Bi₂Te₃ (bismuth telluride) [Pnma], (230) slab | ML-r2SCAN+rVV10 | ionisation energy: 5.16 eV